Surrogate-model predictions

According to estimated r2SCAN meta-GGA, vacancy-mediated F diffusion on the As sublattice in aluminum arsenide (q=+3) has a migration barrier of 2.43 eV.